Surrogate-model predictions for materials that may not exist (not first-principles results).

1. Ba$_{6}$TiRh$_{2}$Pt (Cmmm): ML-r²SCAN ε$_{2}$ at 0.5 eV excluding the intraband (Drude) term 34